ML-DFT (r2SCAN) gives InLiMo₄S₈ in I4̄m2 an elastic constant (C13) of 61 GPa.